Machine-learning estimates for real and hypothetical materials:

Q: What does ML-r2SCAN with HSE06 band edges give for S on P's site in IrPSe (Pbca) (in the growth that favours it most) (remark: further charges may be stable)?
A: The charge-state -1 formation energy (EF at the VB maximum) is 3.53 eV.

Task: estimate the ML-r2SCAN with HSE06 band edges result for a Rb vacancy in Rb2Ag4Te3 (No. 12) (growth conditions giving the lowest defect formation energy) (remark: further charges may be stable).
Answer: charge-state -1 formation energy (EF at the VB maximum) 0.54 eV

Q: What does ML-r2SCAN+rVV10 with HSE06 band edges give for interstitial Cl in Be3Se2Cl2 (No. 199) (growth conditions giving the lowest defect formation energy) (remark: further charges may be stable)?
A: The charge-state -1 formation energy (EF at the VB maximum) is 4.66 eV.

Task: estimate the ML-r2SCAN with HSE06 band edges result for a Mg-on-Al substitution in AgCuAl2S4 (No. 121) (growth conditions giving the lowest defect formation energy) (remark: further charges may be stable).
Answer: charge-state -1 formation energy (EF at the VB maximum) 1.08 eV

Q: What does ML-r2SCAN+rVV10 with HSE06 band edges give for a C-on-Sb substitution in ordered Ga0.5Al0.5Sb (No. 122) (growth conditions giving the lowest defect formation energy) (remark: further charges may be stable)?
A: The charge-state -1 formation energy (EF at the VB maximum) is 2.42 eV.

Q: What does ML-r2SCAN with HSE06 band edges give for a N-on-Sb substitution in TiIrSb (No. 216) (growth conditions giving the lowest defect formation energy) (remark: further charges may be stable)?
A: The charge-state -1 formation energy (EF at the VB maximum) is 6.94 eV.

Task: estimate the ML-r2SCAN with HSE06 band edges result for a H interstitial defect in Cu2GeS3 (No. 9) (growth conditions giving the lowest defect formation energy) (remark: further charges may be stable).
Answer: charge-state -1 formation energy (EF at the VB maximum) 2.66 eV

Task: estimate the ML-r2SCAN with HSE06 band edges result for a H interstitial defect in K2SrP4O12 (No. 82) (growth conditions giving the lowest defect formation energy) (remark: further charges may be stable).
Answer: charge-state -1 formation energy (EF at the VB maximum) 6.50 eV

Task: estimate the ML-r2SCAN with HSE06 band edges result for a H interstitial defect in Ca8Ti8Te7SeO48 (No. 149) (growth conditions giving the lowest defect formation energy) (remark: further charges may be stable).
Answer: charge-state -1 formation energy (EF at the VB maximum) 4.52 eV

Task: estimate the ML-r2SCAN with HSE06 band edges result for a Eu-on-Sc substitution in Sc2O3 (No. 56) (growth conditions giving the lowest defect formation energy) (remark: further charges may be stable).
Answer: charge-state -1 formation energy (EF at the VB maximum) 4.51 eV

Task: estimate the ML-r2SCAN+rVV10 with HSE06 band edges result for a H interstitial defect in ordered Bi2Se1.5S1.5 (No. 26) (growth conditions giving the lowest defect formation energy) (remark: further charges may be stable).
Answer: charge-state -1 formation energy (EF at the VB maximum) 2.82 eV

Q: What does ML-r2SCAN with HSE06 band edges give for N on O's site in La2TiO5 (Pnma) (in the growth that favours it most) (remark: further charges may be stable)?
A: The charge-state -1 formation energy (EF at the VB maximum) is 3.72 eV.